Estimates from a network trained on simulations (not calculations):

Calculations on a-Ga₃₇Ge₁₆Se₄₇ with ML-r2SCAN+rVV10 (remark: a learned potential made the glass) yield a formation energy per atom (E_form) of -0.41 eV/atom.
Calculations on amorphous In44Zn30Al18Sn8 oxide with ML-r2SCAN+rVV10 (remark: a learned potential made the glass) yield a formation energy per atom (E_form) of -1.99 eV/atom.
With ML-r2SCAN+rVV10, we obtain for a-Ta₀.₆₂Ga₀.₂₂Nb₀.₁₆O₂.₂₈ (remark: a learned potential made the glass) a formation energy per atom (E_form) of -2.82 eV/atom.
Calculations on a-Al₀.₇₈Sc₀.₂₂O₁.₅ with ML-r2SCAN+rVV10 (remark: a learned potential made the glass) yield a formation energy per atom (E_form) of -3.36 eV/atom.
Calculations on a-H₀.₄₅C₀.₄₂B₀.₁₃ (2.234 g/cc) with ML-r2SCAN+rVV10 (remark: a learned potential made the glass) yield a formation energy per atom (E_form) of 0.22 eV/atom.
Calculations on a-HfOxNy (N/(N+O) = 0.51) with ML-r2SCAN+rVV10 (remark: a learned potential made the glass) yield a formation energy per atom (E_form) of -2.67 eV/atom.
With ML-r2SCAN+rVV10, we obtain for a-Ge₀.₅₇Zn₀.₂₇Ga₀.₁Al₀.₀₆O₁.₆₅ (remark: a learned potential made the glass) a formation energy per atom (E_form) of -1.81 eV/atom.
Calculations on amorphous Zn59Si26Ga12Al3 oxide with ML-r2SCAN+rVV10 (remark: a learned potential made the glass) yield a formation energy per atom (E_form) of -2.14 eV/atom.
With ML-r2SCAN+rVV10, we obtain for amorphous Si52Y22Ni15Al11 oxynitride with 26% N (remark: a learned potential made the glass) a formation energy per atom (E_form) of -2.58 eV/atom.
With ML-r2SCAN+rVV10, we obtain for a-B₀.₄₉Ca₀.₄₅Al₀.₀₆OxNy (N/(N+O) = 0.3) (remark: a learned potential made the glass) a formation energy per atom (E_form) of -2.45 eV/atom.
With ML-r2SCAN+rVV10, we obtain for amorphous Ti64Ge20W16 oxynitride with 11% N (remark: a learned potential made the glass) a formation energy per atom (E_form) of -2.61 eV/atom.
Calculations on a-Si₀.₈Zr₀.₂OxNy (N/(N+O) = 0.2) with ML-r2SCAN+rVV10 (remark: a learned potential made the glass) yield a formation energy per atom (E_form) of -2.64 eV/atom.
With ML-r2SCAN+rVV10, we obtain for amorphous Al66Si18Bi16 oxide (remark: a learned potential made the glass) a formation energy per atom (E_form) of -2.88 eV/atom.
With ML-r2SCAN+rVV10, we obtain for amorphous Nb69Si31 at 2.252 g/cm³ (remark: a learned potential made the glass) a formation energy per atom (E_form) of -0.25 eV/atom.
Calculations on a-Ta₀.₄₉Nb₀.₂₉Bi₀.₁₅Pb₀.₀₇O₂.₂₄₅ with ML-r2SCAN+rVV10 (remark: a learned potential made the glass) yield a formation energy per atom (E_form) of -2.73 eV/atom.
Calculations on amorphous Si43B22Ti22Al13 oxide with ML-r2SCAN+rVV10 (remark: a learned potential made the glass) yield a formation energy per atom (E_form) of -2.95 eV/atom.